Estimates, from a fitted model

# ML-estimated dielectric constant; ML-estimated Debye temperature θ_D [kelvin]; ML-estimated band gap [eV]
AsCH<sub>5</sub>O<sub>7</sub>Yb 7.2 372 4.02
Ba<sub>3</sub>CuTa<sub>2</sub>O<sub>9</sub> 27 366 2.76
Cu<sub>1.72</sub>Bi<sub>0.28</sub>O 11 187 1.73
BaAg<sub>2</sub>Ta<sub>2</sub>O<sub>7</sub> 80 341 3.18
Mg<sub>0.35</sub>Be<sub>0.65</sub>O 9 1028 8.96
Cs<sub>3</sub>TiBr<sub>7</sub> 7.9 114 1.88
CaCuCl<sub>4</sub> 6.0 214 2.81
NiTeMoO<sub>6</sub> 13 339 2.98
K5Nb2F15 7.4 275 5.86
Mn<sub>3</sub>O(AsO<sub>3</sub>)<sub>3</sub> 10 423 3.78
GeTa<sub>2</sub>O<sub>6</sub> 54 401 2.94
CeTaBO₆ 20 411 3.23
Ca4SmFe3O10 20 476 2.19
Li<sub>2</sub>CuSeCl<sub>2</sub>O<sub>9</sub> 6.0 301 3.09
Eu<sub>2</sub>Te<sub>3</sub>MoO<sub>12</sub> 19 298 2.74
AlTiO₃ 12 740 1.54
CsSrCl<sub>3</sub> 7.4 185 7.78
ScTlF<sub>6</sub> 7.3 223 5.74
SrHf<sub>0.8</sub>Ti<sub>0.2</sub>O<sub>3</sub> (Pm-3m) 49 489 4.15
Ba<sub>4</sub>Zr<sub>3</sub>GeBr<sub>3</sub>N<sub>7</sub> 22 281 2.38
AgFeGeO₄ 12 379 2.18
Sr<sub>5</sub>Ta<sub>3.16</sub>Nb<sub>0.84</sub>O<sub>15</sub> 34 398 4.19
NdMgMnVO6 16 466 1.81
P<sub>5</sub>NO<sub>9.2</sub>S<sub>0.8</sub> (P2<sub>1</sub>/c) 5.7 365 6.09